Surrogate-model predictions

tetragonal TiAl(001) grown on hexagonal MoN(11-20) by estimated r²SCAN+rVV10 → work of separation 5.06 J/m²
trigonal Ag2F(10-10) grown on cubic LaZn(110) by estimated r²SCAN+rVV10 → work of separation 3.09 J/m²
CsCl-type NdHg(100) grown on trigonal MgCl2(0001) by estimated r²SCAN+rVV10 (remark: this method failed a lab check: work of separation) → work of separation 0.26 J/m²
hexagonal VP(10-10) grown on tetragonal InGaP2(100) [zincblende (110)] by estimated r²SCAN+rVV10 (remark: this method failed a lab check: work of separation) → work of separation 1.11 J/m²
hexagonal WC(10-10) grown on CsCl-type LiTl(110) by estimated r²SCAN+rVV10 → work of separation 1.96 J/m²
YF3(010) (β-YF3 structure)/Na(110) interface by estimated r²SCAN+rVV10 (remark: this method failed a lab check: a work of adhesion's change between two substrates) → work of separation 0.42 J/m²
hexagonal Ti(10-10) grown on rock-salt InTe(111) by estimated r²SCAN+rVV10 → work of separation 2.91 J/m²
B2 ErMg(100) grown on chalcopyrite AgAlTe2(110) by estimated r²SCAN+rVV10 (remark: this method failed a lab check: work of separation) → work of separation 2.13 J/m²
cubic Pd13Te3(100) grown on cubic InAs(100) by estimated r²SCAN+rVV10 (remark: this method failed a lab check: work of separation) → work of separation 2.63 J/m²
rhombohedral Ni3S2(10-11) grown on tetragonal Ta2B(001) by estimated r²SCAN+rVV10 → work of separation 3.87 J/m²
rhombohedral LaCuO3(01-12) grown on post-perovskite CaPtO3(110) by estimated r²SCAN+rVV10 (remark: this method failed a lab check: work of separation) → work of separation 2.02 J/m²
Fm-3m TmN(100) on Pnnm FeP2(010) by estimated r²SCAN+rVV10 → work of separation 1.31 J/m²
hexagonal Ti2GaC(0001) grown on rhombohedral Ti2O3(0001) by estimated r²SCAN+rVV10 → work of separation 3.43 J/m²
α-Ga(001) grown on γ′-Cu3Al(100) by estimated r²SCAN+rVV10 → work of separation 2.23 J/m²
Si3N4(10−10) (α-silicon nitride structure)/Be(0001) interface by estimated r²SCAN+rVV10 (remark: this method failed its lab check) → work of separation 2.43 J/m²
tetragonal FePd(101) grown on rhombohedral Y2C(0001) by estimated r²SCAN+rVV10 → work of separation 3.18 J/m²
tetragonal CdZnTe2(100) [zincblende (110)] grown on δ-ZnCl2(010) by estimated r²SCAN+rVV10 → work of separation 0.48 J/m²
Pa-3 CuS2(100) on Pm-3m KMgH3(110) by estimated r²SCAN+rVV10 (remark: this method failed a lab check: work of separation) → work of separation 0.7 J/m²
MgO(001) (rock salt structure)/Pt(111) interface by estimated r²SCAN+rVV10 (remark: this method failed a lab check: a work of adhesion's change between two substrates) → work of separation 1.07 J/m²
pyrochlore Bi2Ru2O7(111) grown on α-Ta(111) by estimated r²SCAN+rVV10 → work of separation 4.75 J/m²
tetragonal Fe2B(101) grown on rock-salt CdO(100) by estimated r²SCAN+rVV10 (remark: this method failed a lab check: work of separation) → work of separation 1.76 J/m²
P6/mmm TiB2(10-11) on P6/mmm LaZn5(10-10) by estimated r²SCAN+rVV10 → work of separation 2.78 J/m²
cubic AuZn(110) grown on tetragonal Hf2Si(001) by estimated r²SCAN+rVV10 → work of separation 3.82 J/m²
Fd-3m HfW2(111) on R-3m Bi(0001) by estimated r²SCAN+rVV10 → work of separation 2.64 J/m²
Ce(111) on AlPO4(10−12) (berlinite structure) by estimated r²SCAN+rVV10 (remark: this method failed a lab check: a work of adhesion's change between two substrates) → work of separation 1.68 J/m²
cubic SrMg(111) grown on hexagonal Ru(0001) by estimated r²SCAN+rVV10 → work of separation 2.62 J/m²
orthorhombic BaSiN2(010) grown on cubic GaP(110) by estimated r²SCAN+rVV10 → work of separation 0.51 J/m²
hexagonal Pt2Si3(0001) grown on C15 NdMg2(111) by estimated r²SCAN+rVV10 → work of separation 3.03 J/m²
orthorhombic ZrGe2(010) grown on rhombohedral Ti8C5(01-12) by estimated r²SCAN+rVV10 → work of separation 2.88 J/m²
cubic NiMnSb(100) grown on hexagonal Ti(0001) by estimated r²SCAN+rVV10 → work of separation 4.11 J/m²
R-3m LiPb(10-11) on Fm-3m NbC(100) by estimated r²SCAN+rVV10 → work of separation 1.29 J/m²
rock-salt ThP(100) grown on monoclinic Al2O3(100) by estimated r²SCAN+rVV10 (remark: this method failed a lab check: work of separation) → work of separation 0.57 J/m²